# Approximate values from a learned model for real and hypothetical materials (not calculations)

C₇H₁₈Br₂N₄OPdS (space group P-1, triclinic)
functional: ML-HSE06
estimated band gap: 3.7 eV

amorphous Hf₀.₆Tm₀.₄O₁.₈ on a Si substrate
functional: ML-r2SCAN with hybrid band edges, after melting in r2SCAN
remark: this method failed a lab check; 4f levels left out
electron barrier: 1.6 eV

AgSi₃₁(001) surface (space group Cm, monoclinic)
functional: ML-r2SCAN
work function: 4.7 eV

amorphous Ti65Si21Zr7Al7 oxide
functional: ML-r2SCAN
remark: a learned potential made the glass
static dielectric constant: 18

Al₂ZnS₄ (space group R32, rhombohedral)
functional: ML-r2SCAN
static permittivity: 7

a-Si₀.₄₅Al₀.₄₃Ta₀.₁₂O₁.₈₅
functional: ML-HSE06
remark: a learned potential made the glass
estimated gap with tail states: 5.2 eV

BaTi on amorphous Al2O3 with 4.5 O/nm² between them
functional: ML-r2SCAN
remark: a learned potential made the glass; this method failed a lab check
effective work function: 3.0 eV

C₈H₁₁NO₂S (space group P-1, triclinic)
functional: ML-r2SCAN+rVV10
estimated band gap: 3.7 eV

Cu₂Pt₃Sm (space group P6/mmm, hexagonal), Pt and Cu on each other's sites, charge: 0
functional: ML-r2SCAN
energy to exchange two nearby atoms: 0.8 eV

Ti₅La₂O₁₃ (space group C2, monoclinic)
functional: ML-r2SCAN
shear modulus: 65 GPa

IrLa (space group P6₃/mmc, hexagonal)
functional: ML-r2SCAN
bulk modulus: 102 GPa

Ti₅In₂O₁₁ (space group P-1, triclinic)
functional: ML-r2SCAN+U
remark: without LO-TO splitting
top optical phonon: 832 cm-1

Cd₃SiO₅ (space group P4/nmm, tetragonal), O-site Cl (ClO), in the growth that favours it most
functional: ML-r2SCAN with HSE06 band edges
remark: further charges may be stable
formation energy with Fermi level in mid gap: -0.5 eV

Nb₂SrO₆ (space group Amm2, orthorhombic), neutral vacant O site (VO), O-rich
functional: ML-r2SCAN
defect formation energy: 4.8 eV

Zn0.25Cd0.75S0.8125Se0.1875/InP on In0.9375Al0.0625P(001)
functional: ML-HSE06 + SOC
remark: this method failed a lab check
electron barrier from the first layer into the second: 0.1 eV

MoTi₂Sc (space group P4/mmm, tetragonal)
functional: ML-r2SCAN
bulk modulus: 102 GPa